Neural-network predictions for materials that may not exist (not first-principles results).

## Cd9Tl6Y2La3 (P-6m2)
ML-r²SCAN results
electron-phonon resistivity at 300 K: 64 micro-ohm cm

## amorphous Te0.51Sr0.49O1.34N0.12
ML-r²SCAN results
remark: a learned potential made the glass
energy of formation per atom: -2.1 eV/atom

## Ta3Ba/a-SiO2 stack
ML-r²SCAN results
remark: a learned potential made the glass; this method failed a lab check
effective work function: 2.9 eV

## Mn2Ti5Mg3 (R-3m), (01-12) surface
ML-GGA-PBEsol results
work function φ: 3.6 eV

## TlPtSbO6 (P312)
ML-HSE results
predicted band gap: 1.6 eV

## YMoN3 (P21/m)
ML-r²SCAN results
static dielectric constant: 20

## PtIrFe2(100) surface (P4/mmm)
ML-r²SCAN results
work function φ: 4.5 eV

## GaLaAs2 (Cmc21), temperature: 300
ML-r²SCAN results
direction-averaged phonon thermal conductivity of the isotopically pure crystal at 300 K from the Boltzmann transport equation with r2SCAN: 2.5 W/mK

## BeP2 (I41/a), interstitial H
an ML model of the study of a defect (r2SCAN+rVV10, against HSE06's band edges) results
remark: further charges may be stable
defect formation energy at mid-gap under the most favorable growth conditions: 2.0 eV

## Sc5HfCo6 (Cmmm)
ML-r²SCAN results
E_form: -0.3 eV/atom

## Pnma Co2Si(101) on Immm KS(010)
ML-r2SCAN+rVV10 with HSE06 band edges results
remark: this method failed a lab check
Schottky barrier height for electrons: 1.5 eV

## gallium nitride with an a-Ti0.7Tm0.3O1.59N0.18 overlayer
ML-r2SCAN with hybrid band edges results
remark: a learned potential made the glass; this method failed a lab check; 4f levels left out
conduction band offset (Ti0.7Tm0.3O1.59N0.18 relative to GaN): 0.6 eV

## Mg3In7Ga11Ir4Au7 (Amm2), (111) surface
ML-r²SCAN results
work function φ: 4.2 eV

## β-AlInxGa1−xO3 (x = 0.25)/β-Al0.5In0.25Ga1.25O3 interface, strained to β-Al0.5Ga1.5O3 (001)
an ML model of a dielectric-dependent hybrid with spin–orbit coupling results
remark: this method failed a lab check
valence-band edge of β-AlIn0.25Ga0.75O3 above that of β-Al0.5In0.25Ga1.25O3: -0.2 eV

## Sn3Ga2In4Cd3P12 (Cmcm)
ML-r2SCAN+rVV10 results
orientation-averaged linear expansion coefficient α(300 K): 5 ×10⁻⁶ K⁻¹

## P-6m2 niobium nitride (10-10)/P42/mnm titanium dioxide (100) interface
ML-r2SCAN+rVV10 with HSE06 band edges results
remark: this method failed a lab check
Schottky barrier height for electrons: 1.0 eV

## VGaO4(100) surface (I-4)
ML-r²SCAN results
ionization potential (IP): 8.6 eV

## Rh2Ti3 (P4/mmm)
ML-r²SCAN results
Drude plasma frequency: 3.9 eV

## crystalline Ti3WC4/a-ZrO2 stack
ML-r²SCAN results
remark: a learned potential made the glass
work of separation with slabs frozen at the interface geometry: 1.6 J m-2

## PaYO4(105) surface (I41/amd), from the bulk band edges
ML-HSE results
ionization potential (IP): 7.4 eV

## Pt7Hg2Ca3 (R-3m)
ML-r²SCAN results
predicted band gap: 0.0 eV

## single-layer α-In2Se3 (octahedral indium down) supported on ruthenium dioxide (110)
ML-r2SCAN+rVV10 with HSE06 band edges results
remark: this method failed a lab check
Schottky barrier height for electrons: 0.1 eV

## R-3c gallium oxide (10-11)/I4/mmm barium orthostannate (001), coincidence cell 2
ML-r2SCAN+rVV10 with HSE06 band edges results
valence-band edge of Ga2O3 above that of Ba2SnO4: -1.7 eV

## amorphous As92Sr8 oxide
ML-r²SCAN results
remark: a learned potential made the glass
energy of formation per atom: -1.9 eV/atom

## single-layer bismuth telluride supported on titanium(11-20)
ML-r2SCAN+rVV10 with HSE06 band edges results
remark: this method failed a lab check
Schottky barrier height for electrons: -0.6 eV

## Mg3B2N4(101) surface (P21/m), from the bulk band edges
ML-r²SCAN results
ionization potential (IP): 4.5 eV

## In4GaAl3Te8I4Br4 (P3m1)
ML-r2SCAN+rVV10 results
shear modulus: 10 GPa

## VBa3O (Pm-3m)
ML-r2SCAN+rVV10 results
E_form: -0.9 eV/atom

## amorphous La39Ti30C16Ba15 oxide
ML-r2SCAN+rVV10 results
remark: a learned potential made the glass
material density: 5.1 g/cm³

## CrAgTeSe (I212121)
ML-r2SCAN+rVV10 results
CBM effective mass: 1.0 m_e

## Na2ZnSe2O8 (C2/c)
ML-r2SCAN+U and HSE06 results
ε_inf: 2.7

## ThGeO4 (I41/amd)
ML-r2SCAN+rVV10 results
CBM effective mass: 0.5 m_e